# Neural-network predictions (not calculations)

When SrMn$_{2}$Si$_{2}$ (space group No. 139) is calculated with ML-DFT (r2SCAN), the predicted band gap is 0.00 eV.